Values estimated by a neural network:

When a neutral Cu vacancy in Sc6Cu5 in C2/m (Cu-rich) is calculated with ML-r2SCAN meta-GGA, the E_form is 0.98 eV.

When glassy Ga–Ge–As–Se (9 at.% Ga, 8 at.% Ge, 12 at.% As and 71 at.% Se) is calculated with an ML model of a learned potential, the volumetric mass density is 4.23 g/cm³.

We ran ML-r²SCAN+rVV10 on rhombohedral Na₈LiAgBr₅Cl₅ in #146 and found that its electron effective mass is 0.44 mₑ.

When the (110) tetragonal rubidium lead oxide Rb₂PbO₂ surface in #139 (from the bulk band edges) is calculated with ML-HSE06 hybrid DFT, the ionization potential (IP) is 4.19 eV.

We ran ML-HSE06 hybrid DFT on amorphous Ga71Sr29 oxide (remark: a learned potential made the glass) and found that its predicted gap with tail states is 4.27 eV.

When Pnma Sb2S3(100) on Pnma WO3(100) is calculated with ML-r²SCAN+rVV10 with HSE06 band edges, the barrier height for holes going from Sb₂S₃ to WO₃ is 2.63 eV.

When the (110) cubic strontium tin oxide SrSnO₃ surface in #221 (from the bulk band edges) is calculated with ML-HSE06 hybrid DFT, the ionization potential (IP) is 7.63 eV.

When interstitial K in K6O(AsO4)Cl in F-43m (in the growth that favours it most) is calculated with ML-r²SCAN with HSE06 band edges (remark: further charges may be stable), the E_form (EF at midgap) is 0.06 eV.

We ran ML-r²SCAN+rVV10 with HSE06 band edges on the Mo(110)/polar orthorhombic hafnia-type ZrO₂(100) interface and found that its n-type barrier height is 1.37 eV.

We ran an ML model of the study of adsorption in HSE06 (starting from r²SCAN's structures) on the (112̄0) trigonal Sc-Be-Fe-Rh compound ScBe₈Fe₈Rh₃ surface in #143 and found that its S adsorption energy (HSE06) is -2.80 eV.

We ran ML-HSE06 with spin–orbit coupling on the GaAs/GaP₀.₆₂₅As₀.₃₇₅ interface, strained to GaP (110) (remark: this method failed a lab check) and found that its barrier height for holes going from GaAs to GaAs₀.₃₇₅P₀.₆₂₅ is 0.45 eV.

When a N dopant on a Se site (N_Se) in cubic copper vanadium selenide Cu₃VSe₄ in #215 (in the growth that favours it most) is calculated with ML-r²SCAN with HSE06 band edges (remark: further charges may be stable), the E_form (EF at midgap) is 2.00 eV.

We ran ML-r²SCAN+rVV10 on the (0001) trigonal gallium sulfide Ga₂S₃ surface in #164 and found that its surface energy is 0.12 J/m².

We ran ML-r2SCAN meta-GGA on rhombohedral RbNbTeBr₄ in #160 and found that its shear modulus G is 5.1 GPa.

We ran ML-HSE06 hybrid DFT on Ba4Cr2WO12 in R3m and found that its electronic contribution to the dielectric constant is 4.14.

We ran an ML model of the study of a defect (r²SCAN, against HSE06's band edges) on a Na interstitial defect (Naᵢ) in monoclinic C₁₄H₁₈O₇ in #4 (remark: further charges may be stable) and found that its defect formation energy at mid-gap under the most favorable growth conditions is 1.28 eV.